Crystal & Space group & System & Method & Remark & Result \\
\hline
Y3Ga5O12 & Ia-3d, #230 & Ni_Ga defect, under the most favorable growth conditions for the defect & ML-r2SCAN with HSE06 band edges & further charges may be stable & formation energy for EF in the middle of the band gap 0.4 eV \\
WTe2 & P63/mmc, #194 & Te_W defect, under the most favorable growth conditions for the defect & ML-r2SCAN+rVV10 with HSE06 band edges & further charges may be stable & formation energy for EF in the middle of the band gap 3.2 eV \\
In2AlP3 & I-4m2, #119 & I_In defect & an ML model of the study of a defect (r2SCAN, against HSE06's band edges, with one trapped carrier's self-interaction removed) & further charges may be stable & defect formation enthalpy at mid-gap EF under the growth conditions most favourable to the defect 3.0 eV \\
gittinsite (CaZrSi2O7) & - & N_O defect, under the most favorable growth conditions for the defect & ML-r2SCAN with HSE06 band edges & further charges may be stable & formation energy for EF in the middle of the band gap 1.5 eV \\
Gd2RuO5 & Pnma & Si on Gd's site, in the growth that favours it most & ML-r2SCAN with HSE06 band edges & further charges may be stable & formation energy for EF in the middle of the band gap 2.3 eV \\
InAl2P3 & Cc, #9 & H_i defect & an ML model of the study of a defect (r2SCAN, against HSE06's band edges) & further charges may be stable & defect formation enthalpy at mid-gap EF under the growth conditions most favourable to the defect 1.9 eV \\
CdSi26GeAs19P & P-1, #2 & Sb_Ge defect, under the most favorable growth conditions for the defect & ML-r2SCAN with HSE06 band edges & further charges may be stable & formation energy for EF in the middle of the band gap 0.6 eV \\
CuZn₂GaTe₄ & I4̄2m, no. 121 & K substituting for Zn & an ML model of the study of a defect (r2SCAN, against HSE06's band edges) & further charges may be stable & defect formation enthalpy at mid-gap EF under the growth conditions most favourable to the defect 1.7 eV \\
Na2Bi15SbS25 & P-1, #2 & Bi_S defect, under the most favorable growth conditions for the defect & ML-r2SCAN+rVV10 with HSE06 band edges & further charges may be stable & formation energy for EF in the middle of the band gap 1.2 eV \\
K2HgSnTe4 & I-4, #82 & La_Sn defect, under the most favorable growth conditions for the defect & ML-r2SCAN+rVV10 with HSE06 band edges & further charges may be stable & formation energy for EF in the middle of the band gap 1.6 eV \\
Nb2Ga7Au7Se14S5 & Cc & Bi on Se's site, in the growth that favours it most & ML-r2SCAN with HSE06 band edges & further charges may be stable & formation energy for EF in the middle of the band gap 2.0 eV \\
In3AlAs4 & P-43m, #215 & H_i defect & an ML model of the study of a defect (r2SCAN+rVV10, against HSE06's band edges) & further charges may be stable & defect formation enthalpy at mid-gap EF under the growth conditions most favourable to the defect 1.8 eV \\
SiSn3O8 & I-42m, #121 & O_i defect & an ML model of the study of a defect (r2SCAN, against HSE06's band edges) & further charges may be stable & defect formation enthalpy at mid-gap EF under the growth conditions most favourable to the defect 3.4 eV \\
Mg2SrWO6 & R-3, #148 & W_Sr defect, under the most favorable growth conditions for the defect & ML-r2SCAN with HSE06 band edges & further charges may be stable & formation energy for EF in the middle of the band gap -0.8 eV \\
LaMo2SbO9 & C2/c, #15 & K_La defect & an ML model of the study of a defect (r2SCAN, against HSE06's band edges, with one trapped carrier's self-interaction removed) & further charges may be stable & defect formation enthalpy at mid-gap EF under the growth conditions most favourable to the defect 2.1 eV \\
SrLaGa3O7 & Cmm2 & Ag on La's site, in the growth that favours it most & ML-r2SCAN with HSE06 band edges & further charges may be stable & formation energy for EF in the middle of the band gap 1.8 eV \\
Cu2CdGeTe2S2 & Fmm2, #42 & Sb_Te defect, under the most favorable growth conditions for the defect & ML-r2SCAN+rVV10 with HSE06 band edges & further charges may be stable & formation energy for EF in the middle of the band gap 0.9 eV \\
Mg3WO6 & R-3 & F on O's site, in the growth that favours it most & ML-r2SCAN with HSE06 band edges & further charges may be stable & formation energy for EF in the middle of the band gap -0.7 eV \\
In7GeIrO8 & F-43m, #216 & N_O defect, under the most favorable growth conditions for the defect & ML-r2SCAN with HSE06 band edges & further charges may be stable & formation energy for EF in the middle of the band gap 1.9 eV \\
In3AlSb4 & I-42m & Mg on Al's site, in the growth that favours it most & ML-r2SCAN+rVV10 with HSE06 band edges & further charges may be stable & formation energy for EF in the middle of the band gap 0.3 eV \\
Ca3In2As4 & Pnnm, #58 & V_Ca defect, under the most favorable growth conditions for the defect & ML-r2SCAN+rVV10 with HSE06 band edges & further charges may be stable & formation energy for EF in the middle of the band gap 1.0 eV \\
Ag2MgSiS4 & Pc, #7 & V_Ag defect, under the most favorable growth conditions for the defect & ML-r2SCAN with HSE06 band edges & further charges may be stable & formation energy for EF in the middle of the band gap -0.1 eV \\
Y3NbO7 & C2221 & Zr on Y's site & an ML model of the study of a defect (r2SCAN, against HSE06's band edges) & further charges may be stable & defect formation enthalpy at mid-gap EF under the growth conditions most favourable to the defect -0.9 eV \\
SbSe & Pbcn, #60 & C_Se defect, under the most favorable growth conditions for the defect & ML-r2SCAN+rVV10 with HSE06 band edges & further charges may be stable & formation energy for EF in the middle of the band gap 3.3 eV \\
CdSe & P3221, #154 & Se_Cd defect, under the most favorable growth conditions for the defect & ML-r2SCAN+rVV10 with HSE06 band edges & further charges may be stable & formation energy for EF in the middle of the band gap 1.2 eV \\
Cd4SeS3 & Pmn21, #31 & H_i defect & an ML model of the study of a defect (r2SCAN, against HSE06's band edges) & further charges may be stable & defect formation enthalpy at mid-gap EF under the growth conditions most favourable to the defect 1.2 eV \\
Ir2In2SeTe3 & C2 & Te vacancy, in the growth that favours it most & ML-r2SCAN with HSE06 band edges & further charges may be stable & formation energy for EF in the middle of the band gap 2.5 eV \\
Rb2Tl2SnCl6 & C2/m, #12 & Rb_Sn defect, under the most favorable growth conditions for the defect & ML-r2SCAN+rVV10 with HSE06 band edges & further charges may be stable & formation energy for EF in the middle of the band gap 0.0 eV \\
Ca2MgAl2P4 & C2/m & Ti on Al's site, in the growth that favours it most & ML-r2SCAN with HSE06 band edges & further charges may be stable & formation energy for EF in the middle of the band gap 0.9 eV \\
CaMgV2O7 & P-1, #2 & Mg_Ca defect, under the most favorable growth conditions for the defect & ML-r2SCAN with HSE06 band edges & further charges may be stable & formation energy for EF in the middle of the band gap 0.6 eV \\
InGa2Se4 & Cc, #9 & As_Se defect & an ML model of the study of a defect (r2SCAN+rVV10, against HSE06's band edges, with one trapped carrier's self-interaction removed) & further charges may be stable & defect formation enthalpy at mid-gap EF under the growth conditions most favourable to the defect 0.5 eV \\
InAl3As4 & P-43m & Zn on Al's site & an ML model of the study of a defect (r2SCAN, against HSE06's band edges) & further charges may be stable & defect formation enthalpy at mid-gap EF under the growth conditions most favourable to the defect -0.1 eV \\